Approximate values from a learned model for materials that may not exist (not calculations):

When VCu₃ (Pm-3m, no. 221) is calculated with ML-r²SCAN (remark: without LO-TO splitting), the highest Γ-point phonon frequency is 254 1/cm.

We ran ML-r²SCAN on CuAu₂AsO₄ (P1, no. 1) (remark: without LO-TO splitting) and found that its highest Γ-point phonon frequency is 822 1/cm.